{"formula": "GaAs(111)A [F-43m]/Bi2Se3(0001) [R-3m] heterointerface, coincidence cell 2", "xc": "ML-r²SCAN+rVV10 with HSE06 band edges", "E_v(GaAs) - E_v(Bi2Se3) [eV]": 1.04}
{"formula": "Re(0001)–C(111) (diamond type) interface", "xc": "ML-r²SCAN+rVV10 with HSE06 band edges", "electron Schottky barrier [eV]": 4.06}
{"formula": "Ga2TiAs3(010) surface", "sg": "Cm, No. 8", "xc": "ML-r²SCAN+D4", "surface energy [J m⁻²]": 0.80}
{"formula": "NbY3S2", "sg": "Immm, No. 71", "xc": "ML-DFT-r2SCAN", "estimated VBM–CBM gap [eV]": 0.00}
{"formula": "lithium manganese oxide (LiMn2O4)", "sg": "P4332, No. 212", "case": "(210) surface plane", "xc": "ML-r²SCAN+U+rVV10", "ionization potential [eV]": 5.58}
{"formula": "YTeAs2(001) surface", "sg": "I41/amd, No. 141", "xc": "ML-r²SCAN+rVV10", "work function Φ [eV]": 4.87}
{"formula": "Sn(100)–C40-structured TaSi2(11−21) interface", "xc": "ML-r²SCAN+rVV10", "remark": "this method failed a lab check", "work of separation (WoS) [J m⁻²]": 1.79}
{"formula": "1L ZrS2 supported on ZrN(100)", "xc": "ML-r²SCAN+rVV10", "energy per unit area to separate the interface into unrelaxed slabs [J m⁻²]": 1.95}